Au(111) on SrMoO4(112) (scheelite structure) was studied in ML-r2SCAN+rVV10 (remark: this method failed a lab check), where its work of separation equals 0.5 J/m².